Estimates for ideal, clean interfaces

film of Tc(0001) on HfMo₂(100) / ML-r2SCAN+rVV10 / work of separation: 4.86 J/m²
film of Al(100) on ZrIr₃(111) / ML-r2SCAN+rVV10 / work of separation: 4.54 J/m²
film of SrAg₅(112̄1) on YPt₂(110) / ML-r2SCAN+rVV10 / work of separation: 2.36 J/m²
film of Rb₂O(111) on trigonal SiO₂(101̄1) / ML-r2SCAN+rVV10 / work of separation: 1.03 J/m²
C2/m TaAs2(10-1) on P42/mnm MnO2(101) / ML-r2SCAN+rVV10 (remark: this method failed a lab check: work of separation) / work of separation: 1.69 J/m²
film of TmIn₃(110) on Zr₅Si₃(101̄0) / ML-r2SCAN+rVV10 / work of separation: 2.83 J/m²
film of PrMg(100) on AlAs(110) / ML-r2SCAN+rVV10 (remark: this method failed a lab check: work of separation) / work of separation: 1.87 J/m²
film of Nb(110) on CuInS₂(101) / ML-r2SCAN+rVV10 (remark: this method failed a lab check: work of separation) / work of separation: 2.86 J/m²
film of V₃S(101) on Fe₄N(111) / ML-r2SCAN+rVV10 / work of separation: 4.23 J/m²
film of Te₂SO₇(110) on KDyS₂(101̄4) / ML-r2SCAN+rVV10 / work of separation: 0.72 J/m²
film of NiSi(001) on ThP(100) / ML-r2SCAN+rVV10 / work of separation: 2.09 J/m²
film of TaIr₃(100) on Nb₂AlC(0001) / ML-r2SCAN+rVV10 / work of separation: 6.65 J/m²